Task: estimate the ML-r²SCAN result for Na4NiU3N8 (R-3m).
Answer: hole mass 2.42 m_e

Q: What does ML-r²SCAN give for NaCuMnSe$_2$ (P3m1)?
A: The bulk modulus is 44.4 GPa.

Task: estimate the ML-HSE result for the (11$\bar{2}$0) surface of Sr$_3$NiSb$_2$O$_9$ (P6$_3$/mmc) (from the bulk band edges).
Answer: ionization potential 7.17 eV

Task: estimate the ML model of a dielectric-dependent hybrid + spin-orbit coupling result for a β-AlGaO$_3$/β-Al$_{0.5}$In$_{0.25}$Ga$_{1.25}$O$_3$ heterostructure on a (001) β-Al$_{0.75}$Ga$_{1.25}$O$_3$ substrate (remark: this method failed a lab check).
Answer: hole barrier from the first layer into the second -0.22 eV

Task: estimate the ML-r²SCAN result for the (110) surface of ThNi2P2 (C2/c).
Answer: work function 3.88 eV

Q: What does ML-r²SCAN give for Mg2BeNb6O11 (P3m1)?
A: The predicted band gap is 0.72 eV.

Q: What does ML-r²SCAN+rVV10 with HSE06 band edges give for a Bi$_4$Si$_3$O$_{12}$(110)/Si(110) heterostructure, coincidence cell 3?
A: The valence offset (film less substrate) is -2.42 eV.

Task: estimate the ML-r²SCAN result for the (40-3) surface of Fe2Ni3Al (C2/m).
Answer: surface energy 2.17 J/m2

Task: estimate the ML-r²SCAN+rVV10 with HSE06 band edges result for I-42d AgInS2(110) on P-4m2 InGaAs2(100) [zincblende (110)].
Answer: valence offset (film less substrate) -0.90 eV

Q: What does ML-GW (G₀W₀@r²SCAN) give for InSnO$_2$ (I4/mmm)?
A: The predicted band gap is 0.40 eV.

Q: What does ML-r²SCAN give for the amorphous SiO$_2$/HfO$_2$ interface modified by an oxide layer of 50 at.% Gd and 50 at.% Ta on a cation basis (remark: a learned potential made the glass; this method failed a lab check; the HfO2 is largely crystalline)?
A: The threshold shift is -0.209 V.

Q: What does ML-r²SCAN give for the (101) surface of GdGa$_3$Sn$_4$O$_{14}$ (C2/m)?
A: The ionization potential is 6.91 eV.